{"formula": "silicon/amorphous Zr0.6Y0.4O1.8 interface", "xc": "ML-r2SCAN with hybrid band edges", "remark": "a learned potential made the glass; this method failed a lab check", "electron injection barrier [eV]": 1.40}
{"formula": "Si1−xGex (x = 0.28125)–germanium heterointerface on a (001) Si0.75Ge0.25 substrate", "xc": "ML-HSE06 + SOC", "remark": "this method failed a lab check", "ΔEv (first layer relative to the second layer) [eV]": -0.76}
{"formula": "Nb3Ga contact on germanium(001)", "xc": "ML-r2SCAN meta-GGA", "specific interface energy γi [J/m2]": 0.52}
{"formula": "tetragonal BaCuSn3", "sg": "I4mm", "xc": "ML-DFT (PBEsol)", "bulk modulus [GPa]": 56}
{"formula": "orthorhombic vanadium difluoride(001) surface", "sg": "Pbcn", "xc": "ML-r2SCAN meta-GGA", "surface formation energy [J/m2]": 0.86}
{"formula": "Ga2AsSb/amorphous Ge0.5Ti0.5O1.71N0.19 interface", "xc": "ML-r2SCAN with hybrid band edges", "remark": "a learned potential made the glass; this method failed a lab check", "electron injection barrier [eV]": 1.41}
{"formula": "Sm2ZnO4", "sg": "C2/m", "case": "(100) surface, from the bulk band edges", "xc": "ML-HSE06 hybrid DFT", "remark": "4f levels left out", "valence band maximum below the vacuum level [eV]": 7.03}
{"formula": "AlxGa1−xAs (x = 0.0625)–Ge1−xSnx (x = 0.0625) heterointerface on a (110) GaAs substrate", "xc": "ML-HSE06 + SOC", "remark": "this method failed a lab check", "ΔEc (second layer relative to the first layer) [eV]": -0.12}
{"formula": "orthorhombic ordered Cd0.5Zn0.5Te", "sg": "Pmc21", "case": "neutral Te monovacancy (VTe), tellurium chemical potential at its upper limit", "xc": "ML-r2SCAN meta-GGA", "E_f [eV]": 2.69}
{"formula": "amorphous In-Sn-Ga-O (cation ratio In:Sn:Ga = 43:30:27)", "xc": "ML-r2SCAN+rVV10", "remark": "a learned potential made the glass", "formation energy per atom (E_form) [eV atom⁻¹]": -1.83}
{"formula": "amorphous Sc-Al-Si-Ti-O-N (cation ratio Sc:Al:Si:Ti = 32:28:27:13, N/(N+O) = 0.25)", "xc": "ML-r2SCAN meta-GGA", "remark": "a learned potential made the glass", "formation energy per atom (ΔEf) [eV atom⁻¹]": -2.72}
{"formula": "Ca2YGaGe2N6", "sg": "P21", "xc": "ML-DD-r2SCANH with spin-orbit coupling", "predicted Eg [eV]": 4.36}
{"formula": "orthorhombic magnesium heptaboride", "sg": "Imma", "case": "Zr-on-B substitution (ZrB), optimal growth conditions for forming the defect", "xc": "ML-r2SCAN with HSE06 band edges", "remark": "further charges may be stable", "defect formation energy at mid-gap [eV]": 5.42}
{"formula": "tetragonal CaMnAsF", "sg": "P4/nmm", "xc": "ML-r2SCAN and PBEsol+U", "high-frequency dielectric constant": 8.7}
{"formula": "Fddd Sc2S3(001) on R-3c AlF3(01-12)", "xc": "ML-r2SCAN+rVV10 with HSE06 band edges", "ΔEv (film relative to the substrate) [eV]": 6.16}
{"formula": "orthorhombic NiMnTi3O8", "sg": "Pmn21", "xc": "ML-r2SCAN+U", "ΔHf [eV atom⁻¹]": -2.81}